# Predictions of a model fitted to DFT for materials that may not exist (not calculations)

MgSb4Bi2 in P-42m, No. 111 | ML-DFT (r2SCAN) | imaginary part of the dielectric constant due to interband transitions at 0.5 eV 15.0